A fitted model's guesses for possibly hypothetical materials:

Within ML-RPBE, the (10$\bar{1}$0) surface plane of Pt$_6$Ca$_2$P$_3$ in P$\bar{6}$2m is found to have a N adsorption energy (RPBE) of 0.51 eV. Mn3Ga2O8 in C2/m was studied in ML-r²SCAN+U, where its estimated band gap E$_g$ equals 1.12 eV. Within ML-r²SCAN with HSE06's shift, non-crystalline (P$_2$O$_5$)$_{0.48}$(Ta$_2$O$_5$)$_{0.33}$(Nb$_2$O$_5$)$_{0.19}$ (remark: a learned potential made the glass; this method failed a lab check) is found to have an estimated optical band gap (Tauc) of 4.37 eV. The (102) surface plane of ZrTh$_3$Li$_8$S$_{12}$ in P2 was studied in an ML model of the study of adsorption in HSE06 (starting from r²SCAN's structures), where its HSE06 adsorption energy of CO equals -0.47 eV. Tb$_2$ZnS$_4$ in C2 was studied in ML-DFT (r2SCAN), where its B$_0$ equals 70 GPa. Within ML-r²SCAN+U and PBEsol+U, TiLa$_3$O$_6$ in P2$_1$/m is found to have a high-frequency dielectric constant ε$_∞$ of 4.82. The (10-11) surface of OsPtCl6 in R-3 (from the bulk band edges) was studied in ML-hybrid DFT (HSE06), where its ionization potential (IP) equals 7.00 eV. Zr3Ir4Si in I4/mmm was studied in ML-DFT (r2SCAN), where its E$_f$ equals -0.87 eV atom⁻¹.